Estimates from a network trained on simulations for possibly hypothetical materials (not calculations).

[ML-r2SCAN shifted to the HSE06 gap] tetragonal strontium magnesium nickel fluoride SrMgNi2F8 [I-4]: ordinary refractive index at 589 nm = 1.50
[ML-r2SCAN+U+rVV10 shifted to the HSE06 gap] trigonal lithium thallium manganese bromide LiTlMnBr6 [P312]: ordinary refractive index at 589 nm = 2.57
[ML-r2SCAN+rVV10 shifted to the HSE06 gap] Rb3AgF2 [R-3c]: ordinary refractive index at 589 nm = 1.99
[ML-r2SCAN shifted to the HSE06 gap] rhombohedral barium magnesium plutonium oxide Ba3MgPuO6 [R-3c]: ordinary refractive index at 589 nm = 1.92
[ML-r2SCAN shifted to the HSE06 gap] B2CO [I-42d]: ordinary refractive index at 589 nm = 2.38
[ML-r2SCAN shifted to the HSE06 gap] LiBeAsO4 [I-4]: ordinary refractive index at 589 nm = 1.67
[ML-r2SCAN+rVV10 shifted to the HSE06 gap] tetragonal Cs2AgICl6 [I4/mmm]: ordinary refractive index at 589 nm = 1.52
[ML-r2SCAN shifted to the HSE06 gap] rhombohedral potassium lanthanum tin sulfide K3La3SnS8 [R-3m]: ordinary refractive index at 589 nm = 2.40
[ML-r2SCAN+U+rVV10 shifted to the HSE06 gap] LiTlMnI4 [I-4]: ordinary refractive index at 589 nm = 2.14
[ML-r2SCAN+rVV10 shifted to the HSE06 gap] rhombohedral PrHCl2 [R3m]: ordinary refractive index at 589 nm = 2.04
[ML-r2SCAN shifted to the HSE06 gap] tetragonal Tb2Ti2O5Se2 [I4/mmm]: ordinary refractive index at 589 nm = 2.74
[ML-r2SCAN+rVV10 shifted to the HSE06 gap] rhombohedral GaFTe [R-3m]: ordinary refractive index at 589 nm = 2.96
[ML-r2SCAN shifted to the HSE06 gap] rhombohedral barium ruthenium fluoride BaRuF6 [R-3]: ordinary refractive index at 589 nm = 1.68
[ML-r2SCAN shifted to the HSE06 gap] rhombohedral LaRh(BO3)2 [R-3]: ordinary refractive index at 589 nm = 2.06
[ML-r2SCAN+U shifted to the HSE06 gap] rhombohedral yttrium lithium uranium chloride Y2LiUCl6 [R3]: ordinary refractive index at 589 nm = 2.30
[ML-r2SCAN shifted to the HSE06 gap] rhombohedral GaBrO3 [R3m]: ordinary refractive index at 589 nm = 1.94